Near room temperature, the ML-estimated highest phonon frequency of LuO₃Y is 628 cm-1. Near room temperature, the ML-estimated melting temperature of Ca₃MnS₃Te is 2055 K. Near room temperature, the ML-estimated band gap of EuKScTe₃ is 1.0 eV. Near room temperature, the ML-estimated band gap of Pb0.94Ag0.06Se is 0.44 eV.